Rough figures, taken from calculations and perturbed at random

Calculations on Hf on Si's site next to a vacancy of O in α-quartz SiO2 with approximate HSE06 yield a binding energy with pair and constituents neutral of -0.09 eV.